ML-r²SCAN+rVV10 predicts that the (211) surface plane of orthorhombic Li$_{3}$CuGe$_{12}$Rh$_{2}$ (space group Aem2) has a surface energy of 1.0 J/m2.
ML-r2SCAN meta-GGA predicts that the (112) surface plane of orthorhombic MgHfO$_{3}$ (space group Pnma) has a surface energy of 1.5 J/m2.